Surrogate-model predictions for possibly hypothetical materials (not simulated directly)

Calculations on the hexagonal Hf5PdAs3 (10-10) surface (P6_3/mcm, no. 193) with ML-RPBE yield a CO adsorption energy using the revised PBE functional of Hammer, Hansen and Nørskov of -1.94 eV. With ML-r2SCAN meta-GGA, we obtain for the trigonal SnNb6S8 (01-11) surface (P-3, no. 147) an energy of adsorption of NH3 (r²SCAN meta-GGA) of -1.26 eV. With an ML model of the study of adsorption in HSE06 (starting from r2SCAN+rVV10's structures), we obtain for the tetragonal Hf2TiMn6Si6 (001) surface (I4/mmm, no. 139) a S adsorption energy (HSE06) of -2.45 eV. With an ML model of the study of adsorption in HSE06+D4 (starting from r2SCAN+rVV10's structures), we obtain for the (100) surface of CsSc3S5 (C2/m) an E_ads of CO (HSE06+D4) of -0.56 eV. With ML-RPBE, we obtain for the tetragonal Ti4NiRu (101) surface (P4/mmm, no. 123) an OH adsorption energy using the revised PBE functional of Hammer, Hansen and Nørskov of -1.98 eV. Calculations on the cubic BiSi23 (111) surface (Pm-3n, no. 223) with ML-BEEF-vdW, on RPBE's structures yield an adsorption energy ΔE_ads of OOH calculated with the BEEF-vdW functional of 2.38 eV. Calculations on the (121) surface of MgCuSi2As4 (I-4) with ML-r2SCAN meta-GGA yield an E_ads(H) from r2SCAN of -0.46 eV. Calculations on the orthorhombic Mo3GeSi5 (100) surface (Fmm2, no. 42) with ML-RPBE yield a CO adsorption energy using the revised PBE functional of Hammer, Hansen and Nørskov of -1.61 eV. Calculations on the orthorhombic CeNi11PtRh (210) surface (Pnnm, no. 58) with ML-r2SCAN meta-GGA yield an E_ads(F) from r2SCAN of -1.49 eV. Calculations on the monoclinic Sr2Zn2Ge (100) surface (C2/m, no. 12) with ML-RPBE yield an E_ad of H using RPBE of -0.37 eV. With ML-RPBE, we obtain for the cubic BeAl3 (210) surface (Pm-3m, no. 221) an E_ad of H using RPBE of -0.04 eV. Calculations on the (211) surface of YTiMg4 (Pbam) with an ML model of the study of adsorption in HSE06 (starting from r2SCAN's structures) yield an O adsorption energy (HSE06) of -3.08 eV. Calculations on the tetragonal LaTh3Mn3GaN5 (001) surface (P-4m2, no. 115) with ML-r2SCAN meta-GGA yield an E_ads(F) from r2SCAN of -2.73 eV. With ML-r2SCAN meta-GGA, we obtain for the rhombohedral FeYO3 (01-12) surface (R-3, no. 148) an energy of adsorption of CO (r²SCAN meta-GGA) of -0.56 eV. Calculations on the monoclinic Co2Ni3B2 (100) surface (C2/c, no. 15) with ML-RPBE yield an E_ad of O using RPBE of -0.31 eV. Calculations on the tetragonal YMo2N5 (101) surface (P4/mmm, no. 123) with ML-r2SCAN meta-GGA yield an E_ads(H) from r2SCAN of -0.81 eV.